{"formula": "Fm-3m Cu(100) on P63mc CdS(10-10)", "xc": "ML-r2SCAN+rVV10 with HSE06 band edges", "remark": "this method failed a lab check", "electron injection barrier [eV]": 0.3}
{"formula": "BaMg₂As₂(0001) [P3̄m1] contacted by HoS(100) [Fm3̄m]", "xc": "ML-r2SCAN+rVV10 with HSE06 band edges", "remark": "this method failed a lab check; 4f levels left out", "electron injection barrier [eV]": 0.1}
{"formula": "Pm-3m SmRh(110) on Fm-3m BaF2(111)", "xc": "ML-r2SCAN+rVV10 with HSE06 band edges", "remark": "this method failed a lab check; 4f levels left out", "electron injection barrier [eV]": 1.9}
{"formula": "R-3m PtTe(0001) on I41/amd TiO2(112)", "xc": "ML-r2SCAN+rVV10 with HSE06 band edges", "remark": "this method failed a lab check", "electron injection barrier [eV]": 0.3}
{"formula": "Ge(111) [Fd3̄m] contacted by Pt₃Ge₂(001) [Pnma]", "xc": "ML-r2SCAN+rVV10 with HSE06 band edges", "remark": "this method failed a lab check", "electron injection barrier [eV]": 0.8}
{"formula": "Fm-3m Ag(110) on Fm-3m CaS(100)", "xc": "ML-r2SCAN+rVV10 with HSE06 band edges", "remark": "this method failed a lab check", "electron injection barrier [eV]": 1.0}
{"formula": "Cmcm LaRh(001) on Fm-3m MgO(100), fit 2", "xc": "ML-r2SCAN+rVV10 with HSE06 band edges", "remark": "this method failed a lab check", "electron injection barrier [eV]": 2.7}
{"formula": "NbFeSb(110) [F4̄3m] contacted by Sb(011̄5) [R3̄m]", "xc": "ML-r2SCAN+rVV10 with HSE06 band edges", "remark": "this method failed a lab check", "electron injection barrier [eV]": 0.5}
{"formula": "Ba₂MgWO₆(110) [Fm3̄m] contacted by C(0001) [P6₃/mmc]", "xc": "ML-r2SCAN+rVV10 with HSE06 band edges", "remark": "this method failed a lab check", "electron injection barrier [eV]": 1.5}
{"formula": "BAs(110) [F4̄3m] contacted by Ni(110) [Fm3̄m]", "xc": "ML-r2SCAN+rVV10 with HSE06 band edges", "remark": "this method failed a lab check", "electron injection barrier [eV]": 1.4}
{"formula": "YTaO₄(111̄) [P2/c] contacted by Pd₄Se(001) [P4̄2₁c]", "xc": "ML-r2SCAN+rVV10 with HSE06 band edges", "remark": "this method failed a lab check", "electron injection barrier [eV]": 2.1}
{"formula": "Sr₂TiO₄(001) [I4/mmm] contacted by Sb(0001) [R3̄m]", "xc": "ML-r2SCAN+rVV10 with HSE06 band edges", "remark": "this method failed a lab check", "electron injection barrier [eV]": 2.3}